Surrogate-model predictions

At the estimated r²SCAN+rVV10 level, SrHg(111) (Pm-3m)/YH2(111) (Fm-3m) shows a W_sep of 1 J m-2.
At the estimated r²SCAN+rVV10 level, P2/c LuTaO4(010) on Fd-3m Si(100) shows a W_sep of 0.9 J m-2.
According to estimated r²SCAN+rVV10, Cmcm ZrTe5(010) on Fm-3m Co2MnSi(111) has a W_sep of 1.8 J m-2.
At the estimated r²SCAN+rVV10 level, a film of Pt3Sn(111) on Li2O(111) (antifluorite structure) (remark: this method failed a lab check: a work of adhesion's change between two substrates) shows a W_sep of 0.7 J m-2.
At the estimated r²SCAN+rVV10 level, YIr2(110) (Fd-3m)/RbNdS2(0001) (R-3m) (remark: this method failed a lab check: work of separation) shows a W_sep of 0.5 J m-2.
At the estimated r²SCAN+rVV10 level, CuGaSe2(110) (I-42d)/InGaP2(100) (P-4m2) [zincblende (110)] shows a W_sep of 1.4 J m-2.
At the estimated r²SCAN+rVV10 level, ScPt3(110) (Pm-3m)/CuTe(001) (Pmmn) shows a W_sep of 1.8 J m-2.
According to estimated r²SCAN+rVV10, Na2O(110) (Fm-3m)/Cu2HgGeS4(110) (I-42m) has a W_sep of 1.1 J m-2.
At the estimated r²SCAN+rVV10 level, P63/mcm Ti5Si3(10-10) on Fm-3m VH2(110) shows a W_sep of 4.4 J m-2.
According to estimated r²SCAN+rVV10, W2C(010) (Pbcn)/NiGe(011) (Pnma) has a W_sep of 3.3 J m-2.
At the estimated r²SCAN+rVV10 level, Au(110) (Fm-3m)/PdS2(001) (Pbca) (remark: this method failed a lab check: work of separation) shows a W_sep of 1 J m-2.
According to estimated r²SCAN+rVV10, Co(110) (Fm-3m)/YVO4(100) (I41/amd) (remark: this method failed a lab check: work of separation) has a W_sep of 1.2 J m-2.